Estimated by a model fitted to DFT

Formula & Method & Remark & Work of separation [J/m2] \\
\hline
tetragonal Ba$_{2}$Nb$_{5}$O$_{9}$(001) on top of hexagonal Hf$_{3}$Al$_{3}$C$_{5}$(0001) & ML-r2SCAN+rVV10 & - & 2.13 \\
tetragonal CdZnTe$_{2}$(112) [zincblende (110)] on top of rhombohedral MgTiO$_{3}$(01-12) & ML-r2SCAN+rVV10 & - & 0.33 \\
TiSi$_{2}$(001) [Fddd] on top of hexagonal AgCoO$_{2}$(0001) & ML-r2SCAN+rVV10 & this method failed a lab check: work of separation & 2.32 \\
cubic CoSi$_{2}$(111) on top of hexagonal Pt$_{2}$Si$_{3}$(0001) & ML-r2SCAN+rVV10 & - & 3.33 \\
α-GaGeTe(0001) on top of cubic Ge(110) & ML-r2SCAN+rVV10 & - & 0.28 \\
C2/m Gd3BiO3(100) on Pm-3m CsCl(110) & ML-r2SCAN+rVV10 & - & 0.73 \\
hexagonal VB$_{2}$(10-12) on top of cubic Laves phase PrMg$_{2}$(100) & ML-r2SCAN+rVV10 & - & 3.84 \\
Rh(111)/rock salt-structured VC(001) interface & ML-r2SCAN+rVV10 & this method has passed no lab check, and failed one on pairs that react & 3.5 \\
cubic RuTe$_{2}$(111) on top of tetragonal FeGa$_{3}$(111) & ML-r2SCAN+rVV10 & - & 1.98 \\
Ni(111) on MgO(001) (rock salt structure) & ML-r2SCAN+rVV10 & this method failed a lab check: a work of adhesion's change between two substrates & 1.12 \\
trigonal TiSe$_{2}$(0001) on top of pyrochlore Bi$_{2}$Ru$_{2}$O$_{7}$(111) & ML-r2SCAN+rVV10 & - & 0.92 \\
cuprite Cu$_{2}$O(111) on top of orthorhombic NaAlF$_{4}$(010) & ML-r2SCAN+rVV10 & - & 0.42 \\
body-centered cubic Ag$_{3}$PO$_{4}$(100) on top of cubic ZnGa$_{2}$O$_{4}$(100) & ML-r2SCAN+rVV10 & - & 1.57 \\
Pmc21 ScAlN2(110) [wurtzite (10-10)] on Fm-3m CaO(100) & ML-r2SCAN+rVV10 & - & 1.48 \\
monoclinic ZrTe$_{3}$(001) on top of trigonal Sc$_{2}$C(0001) & ML-r2SCAN+rVV10 & - & 2.24 \\
cubic YMg(110) on top of chalcopyrite AgAlTe$_{2}$(110) & ML-r2SCAN+rVV10 & this method failed a lab check: work of separation & 1.51 \\
tetragonal Ta$_{2}$Ni(110) on top of orthorhombic SrCO$_{3}$(100) & ML-r2SCAN+rVV10 & this method failed a lab check: work of separation & 1.54 \\
face-centered cubic Au(110) on top of rhombohedral KHoS$_{2}$(10-11) & ML-r2SCAN+rVV10 & this method failed a lab check: work of separation & 0.87 \\
hexagonal Si$_{3}$N$_{4}$(10-10) on top of orthorhombic Ca$_{2}$Ge(001) & ML-r2SCAN+rVV10 & - & 2.79 \\
hexagonal Mg(0001) on top of tetragonal Pb$_{2}$ZrTiO$_{6}$(100) [perovskite (110)] & ML-r2SCAN+rVV10 & this method failed a lab check: work of separation & 1.8 \\
orthorhombic LaRh(010) on top of cubic K$_{2}$SnCl$_{6}$(110) & ML-r2SCAN+rVV10 & this method failed a lab check: work of separation & 1.33 \\
tetragonal Mo$_{3}$B$_{2}$(201) on top of cubic Fe$_{3}$O$_{4}$(110) & ML-r2SCAN+rVV10 & - & 3.36 \\
P42/mnm TaO2(100) on R-3m B13C2(0001) & ML-r2SCAN+rVV10 & - & 3.68 \\
cubic YP(100) on top of Cu3Au-type HfIr$_{3}$(100) & ML-r2SCAN+rVV10 & - & 4.46 \\